Every entry in this file is a machine-learned estimate of what the listed functional would return, not a calculated or measured result. Some random noise has been added.

[ML-estimated r2SCAN] The interface segregation energy (lowest-energy interface site minus semiconductor bulk site) for magnesium substituting for Si at the buried interface of PtAl2-covered Si(110) (remark: an idealized interface) is -3.2 eV.
Property: interface segregation energy (referenced to the dopant inside the semiconductor, negative if the best interface site attracts it); system: gallium on a host lattice site where Hf3Si2 meets Ge(111) (remark: an idealized interface); ML-estimated r2SCAN value: -0.7 eV.
ML-estimated r2SCAN predicts the bulk-to-interface transfer energy (dopant energy at the best interface site minus that in the semiconductor) for substitutional phosphorus on the Ge site sitting between the NiSi film and the Ge(001) surface (remark: an idealized interface) to be -1.6 eV.
Evaluating the dopant segregation energy (positive if the dopant prefers the semiconductor interior to every interface site) for an interface between Ir and Si(111) containing substitutional arsenic on the Si site (remark: an idealized interface) with ML-estimated r2SCAN gives -0.8 eV.
According to ML-estimated r2SCAN, the dopant segregation energy for the nitrogen-on-Si substitution at the interface of NbB2 on Si(110) (remark: an idealized interface) equals -2.43 eV.
Here the segregation energy (energy change on moving the dopant from inside the semiconductor to its most stable interface site) for an interface between LaC2 (relaxed from COD 4124622) and Si(001) containing the Mn_i defect (remark: an idealized interface) is given by ML-estimated r2SCAN as about -1.9 eV.
Modelling interstitial palladium in the interfacial region of ScSb/Ge(001) (remark: an idealized interface) with ML-estimated r2SCAN, one finds that the segregation energy is -1.6 eV.
Estimated interface segregation energy (referenced to the dopant inside the semiconductor, negative if the best interface site attracts it) for the Hf5Ge3/SiGe(110) heterointerface hosting magnesium occupying one Si site (remark: an idealized interface) (ML-estimated r2SCAN): about -1.9 eV.
The segregation energy per atom (most stable interface position minus a position inside the semiconductor) that ML-estimated r2SCAN assigns to interstitial zirconium at the interface of CaGe on Si(110) (remark: an idealized interface) is -1.5 eV.
The ML-estimated r2SCAN dopant segregation energy (positive if the dopant prefers the semiconductor interior to every interface site) for an interface between TaC (rock salt) and Ge(110) containing substitutional gallium on the Ge site (remark: an idealized interface) is -0.45 eV.
Next is substitutional carbon at the boundary between Si(001) and a film of Ga0.9Al0.1O1.5 (remark: an idealized interface; a learned potential made the glass), where ML-estimated r2SCAN puts the segregation energy (final minus initial energy as the dopant leaves the semiconductor interior for the best interface site) at -1.26 eV.
At the ML-estimated r2SCAN level, the interfacial dopant segregation energy for one oxygen atom in an interstitial position at the Fe3Si/Si(111) interface (remark: an idealized interface) is -0.9 eV.
ML-estimated r2SCAN interface segregation energy for the silver interstitial at the buried interface of ScAl3-covered SiGe(001) (remark: an idealized interface): -2.6 eV.
Method: ML-estimated r2SCAN; property: best-site segregation energy; structure: tellurium on a host lattice site where ZrSi2 (C49) meets Ge(111) (remark: an idealized interface); value: -2.4 eV.
